Estimates, from a fitted model

Columns: ML-estimated volume per atom [Å³ per atom]; ML-estimated Debye temperature [K]; ML-estimated bulk modulus K [GPa]; ML-estimated indentation hardness [GPa]; ML-estimated formation enthalpy [eV/atom]
KZnH3, 15.17 310 18 1.4 -0.24
CoH3C5BrN2O2 (No. 26), 13.70 250 15 2.7 -0.27
BaSiAs2O8, 13.42 420 68 6.1 -2.30
LiGaTi2O6, 10.60 590 140 8 -2.89
Co7P6O24, 11.08 510 80 7.4 -2.02
Yb0.08Sc0.92BO3, 10.33 660 170 8.0 -3.36
GaB5H11Cr3, 8.40 500 43 4.4 -0.11
Ca3Mn4Te3O9F10, 13.99 330 61 3.5 -2.59
Ba4Tl2Sr2HgO10, 17.72 260 90 4.2 -2.19
Co30H18, 7.44 550 200 6.3 0.01
Ho3Sc3SiO11, 12.02 510 180 11 -3.84
Sr6Sb8Al2S21, 25.4 230 32 1.3 -1.11
InSi2Au2, 18.75 220 100 4.2 -0.07
SrC2S2O6F6, 15.40 190 9 1.3 -1.84
Ba2BiIr0.3Ru0.7O6 (No. 63), 15.45 290 110 5.2 -2.05
Pr4TmO2F3, 18.74 280 80 5.2 -3.11
PrCoN2, 13.40 420 150 10 -0.90
Na2CuS2O8, 12.69 360 37 3.6 -1.72
Ba5SeO8, 17.74 290 80 4.7 -2.61
Dy2Nb, 26.2 190 60 1.1 0.01
BiInLi2 (No. 225), 21.7 170 35 1.1 -0.44
LiEu(WO4)2, 12.33 350 110 6.5 -2.68
ZnGeAsSeF11, 14.90 250 25 2.5 -2.21
Sr11Be6As12, 24.8 290 51 4.2 -1.01